Surrogate-model predictions for possibly hypothetical materials:

We ran ML-r²SCAN on the Mg5Fe5O14(100) surface (space group C2/m) and found that its surface energy is 1.1 J/m².